Ga4C2SeO (#82) by ML-HSE → predicted VBM–CBM gap 1.98 eV
B4As3S4 (#147) by ML-HSE → predicted VBM–CBM gap 1.80 eV
Sn2(AuH)2Cl6·5H2O (#15) by ML-HSE → predicted VBM–CBM gap 3.37 eV
Cs3Rb2CoF8 (#164) by ML-HSE → predicted VBM–CBM gap 4.18 eV
VO2Cl (C2) by ML-HSE → predicted VBM–CBM gap 2.93 eV
Mg7Ba6ReS14 (#4) by ML-HSE → predicted VBM–CBM gap 2.04 eV
Al2CdSb2Se7 (#33) by ML-HSE → predicted VBM–CBM gap 2.29 eV
Ca3HfO5 (#130) by ML-HSE → predicted VBM–CBM gap 5.01 eV
Th2N2Se (#139) by ML-DD-r2SCANH with spin-orbit coupling → predicted VBM–CBM gap 2.72 eV
K4CuAgSn2 (C2/m) by ML-HSE → predicted VBM–CBM gap 0.67 eV
C9H6N2O (#2) by ML-DD-r2SCANH with spin-orbit coupling → predicted VBM–CBM gap 4.23 eV
C2H18CdN2O12S2 (#2) by ML-HSE → predicted VBM–CBM gap 6.66 eV
KAsPb6S2I7 (#38) by ML-HSE → predicted VBM–CBM gap 1.23 eV
Mg6TiTlRuO11 (P21/c) by ML-DD-RSH-CAM → predicted VBM–CBM gap 2.32 eV
CsScH2As2O8 (#2) by ML-HSE → predicted VBM–CBM gap 6.16 eV
PbZrTiSnO6 (#160) by ML-HSE → predicted VBM–CBM gap 3.22 eV